| Compound | Symmetry | System | Method | Remark | Ionization energy [eV] |
|---|---|---|---|---|---|
| LiSr(NH3)2(LaH4)3 | P-42m | (112) surface, from the bulk band edges | ML-hybrid DFT (HSE06) | - | 5.53 |
| Li4MgCl6 | R-3c | (11-20) surface, from the bulk band edges | ML-r2SCAN+rVV10 | - | 7.72 |
| Mg2CdO3(0001) | P-3m1 | from the bulk band edges | ML-DFT (r2SCAN) | - | 5.06 |
| Sr4Nb2O9(12-30) | P6_3/m | from the bulk band edges | ML-hybrid DFT (HSE06) | - | 6.18 |
| Li3Sm3Te2O4 | R-3m | (10-11) surface, from the bulk band edges | ML-r2SCAN+rVV10 | 4f levels left out | 3.79 |
| Li6HfTi2N6 | P63mc | (21-30) surface, from the bulk band edges | ML-hybrid DFT (HSE06) | - | 3.83 |
| SrMgBiF(101) | P4/nmm | from the bulk band edges | ML-hybrid DFT (HSE06) | - | 3.74 |
| MgIrF6(10-11) | R-3 | from the bulk band edges | ML-DFT (r2SCAN) | - | 7.60 |
| K6Pu3Mg6Cr2O27(01-3) | P-1 | from the bulk band edges | ML-hybrid DFT (HSE06) | - | 6.37 |
| Na3AlAs2(101) | Ibam | from the bulk band edges | ML-r2SCAN+rVV10 | - | 3.57 |
| Ba2Ge3O8(102) | P2_1 | from the bulk band edges | ML-hybrid DFT (HSE06) | - | 6.71 |
| Ga2SiO5(010) | P2_1/c | from the bulk band edges | ML-hybrid DFT (HSE06) | - | 9.30 |
| Ra3IrO6(100) | C2/m | from the bulk band edges | ML-hybrid DFT (HSE06) | - | 3.87 |
| ScInTeO6(10-12) | P-31c | from the bulk band edges | ML-hybrid DFT (HSE06) | - | 8.72 |
| Sr2Hf3O8 | C2/m | (20-3) surface, from the bulk band edges | ML-hybrid DFT (HSE06) | - | 7.25 |
| BaAgSb(11-20) | P6_3mc | from the bulk band edges | ML-r2SCAN+rVV10 | - | 3.24 |
| ordered Hg0.25Cd0.75S(110) | I-42m | from the bulk band edges | ML-DFT (r2SCAN) | - | 6.18 |
| RaCa5O6(50-1) | P2 | from the bulk band edges | ML-hybrid DFT (HSE06) | - | 4.28 |
| Cu(OH)Br(10-2) | P2_1/c | from the bulk band edges | ML-hybrid DFT (HSE06) | - | 7.08 |
| NaNpO2(CO3) | Pmn2_1 | (120) surface plane, from the bulk band edges | ML-hybrid DFT (HSE06) | - | 6.57 |
| CsScGeS3(201) | P2_1/m | from the bulk band edges | ML-r2SCAN+rVV10 | - | 4.07 |
| HgZnPF | P4/nmm | (001) surface, from the bulk band edges | ML-DFT (r2SCAN) | - | 5.20 |
| Cs2MnF6 (cesium hexafluoromanganate(IV)) | P1 | (1-10) surface plane, from the bulk band edges | ML-r2SCAN+U | - | 7.65 |
| TbBi2O4I | Pc | (110) surface, from the bulk band edges | ML-hybrid DFT (HSE06) | 4f levels left out | 6.09 |
| BaGa2O4 | P21/c | (010) surface, from the bulk band edges | ML-hybrid DFT (HSE06) | - | 7.35 |
| Cd2FeTe2S(100) | Cmc2_1 | from the bulk band edges | ML-hybrid DFT (HSE06) | - | 5.77 |
| Sb2As4Se9 | P21212 | (001) surface, from the bulk band edges | ML-hybrid DFT (HSE06) | - | 5.66 |
| PdSnF6(0001) | R-3 | from the bulk band edges | ML-hybrid DFT (HSE06) | - | 10.12 |
| Rh2WO6 | Pnma | (001) surface, from the bulk band edges | ML-hybrid DFT (HSE06) | - | 6.96 |
| ZnGeSiO5(101) | Pcca | from the bulk band edges | ML-hybrid DFT (HSE06) | - | 8.81 |
| LaMnAsO(100) | P4/nmm | from the bulk band edges | ML-DFT (r2SCAN) | - | 3.60 |
| MgCoO3(001) | Fddd | from the bulk band edges | ML-hybrid DFT (HSE06) | - | 7.45 |